Approximate values: calculated results with some random noise added.

The approximate hybrid DFT (HSE06) number for the pairing energy for (Cu_Zn-H_i)• from Cu_Zn× + H_i• (positive means attraction) of the Cu–H complex (Cu_Zn–H_i) in ZnO is about 0.35 eV.
What does approximate hybrid DFT (HSE06) give for the pairing energy for Fermi energy at the conduction band edge (positive means attraction) of the N–N complex (NO–NO) in anatase (TiO2) (remark: a level of N_O–N_O may be missing)? 0.06 eV.
In the approximate hybrid DFT (HSE06) description of the Na–vacancy complex (NaMg–VMg) in MgO, the pairing energy for Fermi energy at mid-gap (positive means attraction) is about -0.73 eV.
Modelling the Ge–Zr complex (GeLa–ZrLa) in hexagonal La2O3 (P-3m1) with approximate hybrid DFT (HSE06), one finds that the pairing energy for (Ge_La-Zr_La)′′ from Ge_La′′′ + Zr_La• (positive means attraction) is about 0.54 eV.
Density functional theory with approximate PBE0 puts the pairing energy for (La_Zr-Mg_Zr)× from La_Zr× + Mg_Zr× (positive means attraction) for the La–Mg complex (LaZr–MgZr) in baddeleyite (ZrO2) (remark: the host may rearrange around La_Zr–Mg_Zr(0)) at 0.68 eV.
In this work, the pairing energy for (F_O-P_Ge)× from F_O′ + P_Ge• (positive means attraction) for the F–P complex (FO–PGe) in α-quartz GeO2 (P3_121) (remark: F_O–P_Ge(0) has rearranged away from the named sites) at the approximate hybrid DFT (HSE06) level is 0.71 eV.
